Neural-network predictions:

Q: What does ML-r2SCAN+rVV10 with HSE06 band edges give for monolayer platinum disulfide on a gold (100) electrode (remark: this method failed a lab check)?
A: The electron Schottky barrier is 0.91 eV.